About these data: all values are estimated by a machine-learned model of the named method and are neither calculated nor measured. Some random noise has been added.

In this work, the relaxed separation energy per unit area for Ti-ended Ti5Si3(0001) (Mn5Si3 structure) coated with Nb(110), with 13.9 atoms of F per square nanometre at the boundary (remark: not checked against measurements) at the ML-predicted r2SCAN level is about 0.99 J/m2.
The segregation energy (best interface site versus semiconductor bulk, negative values favour pile-up) obtained with ML-predicted r2SCAN for a single B interstitial at the interface of Os on Si(110) (remark: an idealized interface) is -3.4 eV.
Checked the ML-predicted r2SCAN segregation energy (energy change on moving the dopant from inside the semiconductor to its most stable interface site) for Cr at an interstitial site at the BaSi (relaxed from COD 2311051)/Si(001) interface (remark: an idealized interface) and got -1.19 eV.
Our ML-predicted r2SCAN+rVV10 estimate of the relaxed interfacial work of separation for Co(0001) on B-type pentoxide-type Ta2O5(100) with 11.2 atoms of B per square nanometre trapped beneath the film (remark: this method failed a lab check: a work of adhesion's change between two substrates) is 1.5 J/m2.
